## PdAsP (space group P213, No. 198)
ML-DFT-r2SCAN results
bulk modulus: 133 GPa

## Rb2Ge(IO3)6 (space group R-3)
ML-DFT-r2SCAN results
bulk modulus: 31.9 GPa

## MgSiO3 (magnesium metasilicate) (space group Cm, No. 8)
ML-DFT-r2SCAN results
bulk modulus: 92 GPa

## zinc indium sulfide Zn2In2S5 (space group P-3m1, No. 164)
ML-r²SCAN+rVV10 results
bulk modulus: 45.6 GPa